A fitted model's guesses for materials that may not exist (not calculations).

compound, symmetry, system, method, remark, result
roterbärite (BiCuPdSe3), -, Ni incorporated on the Cu sublattice, ML-hybrid DFT (HSE06), further charges may be stable, transition level above valence band (+1/0) 0.59 eV
Ca5Ge3 on InGaAs2(001), -, -, ML-r²SCAN with HSE06 band edges, this method failed a lab check, electron barrier -0.26 eV
amorphous SiO2–HfO2 dielectric stack incorporating a layer of Sr–Te–O with cation fractions of 75% Sr and 25% Te, -, -, ML-DFT (r2SCAN), a learned potential made the glass; this method failed a lab check; the HfO2 is largely crystalline, threshold shift -1.024 V
Sr2CaNi7B2, R-3m, -, ML-DFT (r2SCAN), -, phonon-limited resistivity at 300 K 24.0 μΩ cm
erbium stannate (Er2Sn2O7), Fd-3m, "(331) surface, from the bulk band edges", ML-DFT (r2SCAN), 4f levels left out, ionization energy 6.32 eV
SiO2 with an Ag3Ti metal gate, -, -, ML-DFT (r2SCAN), a learned potential made the glass, unrelaxed work of separation 0.41 J/m²
Sr(001) on W-terminated WC(0001), -, -, ML-r²SCAN+rVV10, this method failed a lab check, work of separation 1.75 J/m²
FeI3 in bilayer form, -, -, ML-r²SCAN+rVV10, this method failed a lab check, work of separation 0.215 J/m²
CaY7Mg4Ge4Te24, R3, -, ML-hybrid DFT (HSE06), -, estimated band gap 0.00 eV
Ca2BrClF2, P4mm, -, ML-r²SCAN+rVV10, -, estimated band gap 5.87 eV
I dissolved in Ni at 550 K, -, -, ML-DFT (r2SCAN), -, free energy of segregation to grain boundaries -1.33 eV
β-Al0.5In0.5GaO3/β-Ga2O3 on β-Al0.25In0.5Ga1.25O3(010), -, -, an ML model of a dielectric-dependent hybrid + SOC, this method failed a lab check, electron barrier from the first layer into the second -0.03 eV
BiPdTaO6, P312, -, ML-DFT (r2SCAN), -, static dielectric constant 49.1
bilayer ScS3, -, -, ML-r²SCAN+rVV10, this method failed a lab check, work of separation 0.339 J/m²
Im-3m W(110) on R3c Ag3AsS3(11-20), -, -, ML-r²SCAN+rVV10, this method failed a lab check, work of separation 2.86 J/m²
Ba2GaNbO6, Fm-3m, Fe incorporated on the Nb sublattice, ML-hybrid DFT (HSE06), further charges may be stable, transition level above valence band (0/-1) 1.18 eV